Output of a DFT surrogate for real and hypothetical materials (not first-principles results).

With ML-r²SCAN+D3, we obtain for germanium-arsenic-selenium glass (37 at.% Ge, 11 at.% As and 52 at.% Se) (remark: a learned potential made the glass) an E_form of -0.1 eV per atom.
Calculations on Si25.6Sr11.4La3.7O42.2N17.2 glass with ML-r2SCAN (remark: a learned potential made the glass) yield an E_form of -2.6 eV per atom.
With ML-r2SCAN, we obtain for Y-Si-O glass (cation ratio Y:Si = 55:45) (remark: a learned potential made the glass) an E_form of -3.4 eV per atom.
Calculations on silicon-selenium-sulfur glass (13 at.% Si, 78 at.% Se and 9 at.% S) with ML-r²SCAN+D3 (remark: a learned potential made the glass) yield an E_form of -0.1 eV per atom.